Surrogate-model predictions for materials that may not exist (not first-principles results):

When a neutral Cu vacancy in BaCu3NbO5 (#107) (in the copper-rich limit) is calculated with ML-r²SCAN, the defect formation energy is 0.0 eV.

We ran ML-r2SCAN, quasi-harmonic to first order on Al3Cd4SnAs5Se12 (#119) and found that its αV/3 at room temperature (r2SCAN) is 7 ppm/°C.

When Sc6Ge2AsSe3 (C2/m) is calculated with ML-r²SCAN, the bare plasma frequency ωpl is 3.2 eV.

We ran ML-r²SCAN on Mg4Zr12SiC7N8 (#139) and found that its resistivity ρ at 300 K is 27 micro-ohm cm.

When a Ba antisite on the Pt site in Ba4Ca4Si2PtO14 (#5) is calculated with ML-HSE (remark: further charges may be stable), the (0/−1) level relative to the valence band maximum is 0.8 eV.

When ErBiSb2O6 (#87) is calculated with ML-PBE0, the static dielectric constant is 26.

When 1L-ZrSe3 on a Cd (10-10) electrode is calculated with ML-r2SCAN+rVV10 with HSE06 band edges (remark: this method failed a lab check), the n-type barrier height is 0.4 eV.

When a film of Pd (111) on Nb2C (0001) (anti-CdI2 type) is calculated with ML-r2SCAN+rVV10 (remark: this method failed a lab check), the interfacial cleavage energy is 5.4 J m⁻².

When amorphous Ge0.33Te0.62Se0.05 is calculated with ML-r2SCAN+rVV10 (remark: a learned potential made the glass), the Young's modulus E is 22 GPa.

When the (110) face of Pt3Sn2 (#63) is calculated with an ML model of the study of adsorption in HSE06 (starting from r2SCAN's structures), the ΔE_ads(OH) at the HSE06 level is 0.5 eV.

We ran ML-r²SCAN on amorphous As78Al17Y5 oxynitride with 13% N (remark: a learned potential made the glass) and found that its form. energy is -2.0 eV/atom.

We ran ML-HSE on the (012) surface of Ba8Fe8O21 (P1) (from the bulk band edges) and found that its ionization potential (IP) is 4.6 eV.

When Al0.3125Ga0.6875N/In0.125Al0.4375Ga0.4375N on GaN(0001) is calculated with ML-HSE06 + SOC (remark: this method failed a lab check), the conduction band offset Ec(In0.125Al0.4375Ga0.4375N) − Ec(Al0.3125Ga0.6875N) is -0.2 eV.

We ran ML-r²SCAN on Al2SnSe (I-42d) and found that its bulk modulus is 53 GPa.

We ran ML-r2SCAN+rVV10 on Ba2Bi4Sb (#139) and found that its estimated Eg is 0.0 eV.

When UCuSe (#139) is calculated with ML-r²SCAN, the bare plasma frequency ωpl is 2.3 eV.